A fitted model's guesses for materials that may not exist (not first-principles results)

According to an ML model of a learned potential, amorphous As39Sb14Te47 has a dens. of 5.55 g/cm3.

According to an ML model of a learned potential, amorphous Ta72Sb20Ti8 oxide has a dens. of 5.79 g/cm3.